Estimates, from a fitted model

For each compound: ML-estimated lattice parameter [Å]; ML-estimated formation enthalpy [eV per atom]; ML-estimated hardness [gigapascals]; ML-estimated thermal conductivity [W/(m K)]
K$_{3}$Ir$_{0.8}$Rh$_{1.2}$O$_{6}$ (R$\bar{3}$, no. 148) | 9.11 -1.35 4.33 2.19
CsAg(CN)$_{2}$ (P$\bar{3}$1c, no. 163) | 7.21 0.03 1.40 1.07
CuCaZnNiTi4O12 (R-3) | 6.41 -2.73 10.2 2.15
Yb$_{6}$Ti$_{4}$Sn$_{43}$ (P6$_{3}$/mcm, no. 193) | 7.72 -0.32 1.64 14.1
Ni$_{2}$NF (I4$_{1}$/amd, no. 141) | 4.136 -0.74 5.3 19.2
Eu$_{2}$Lu$_{2}$NiS$_{6}$O (P$\bar{4}$2$_{1}$m, no. 113) | 8.07 -2.12 3.76 1.65
ZrSi$_{0.9}$As$_{0.1}$Te (P4/nmm, no. 129) | 3.790 -0.94 4.47 16.0
Ca$_{6}$IrO$_{8}$ (Fm$\bar{3}$m, no. 225) | 9.25 -2.83 8.5 4.39
NdH3GeSO7 (P43) | 7.58 -1.92 4.04 1.45
Li$_{2}$CuBr$_{4}$ (P4/mmm, no. 123) | 6.134 -1.25 0.90 1.29
Y$_{0.588}$Ho$_{0.3802}$Yb$_{0.0118}$Bi$_{0.02}$VO$_{4}$ (I4$_{1}$/amd, no. 141) | 7.29 -3.16 6.7 6.8
LiBa4(GaN2)3 (Im-3m) | 7.59 -0.74 6.7 1.90
Tb5Sn2.1Ge0.9 (P63/mcm) | 9.03 -0.85 3.70 1.68
Nd0.94Dy0.06Co1.71As2 (I4/mmm) | 4.057 -0.81 5.1 9.2
TlCu1.31Fe0.69Se2 (I4/mmm) | 4.136 -0.32 1.42 0.92
Cl₄Rb₂Tm (I4/mmm) | 5.760 -2.27 0.80 2.71